Machine-learning estimates for possibly hypothetical materials:

EuNiSe3 [I4mm] by ML-r2SCAN -> Young's modulus E 62 GPa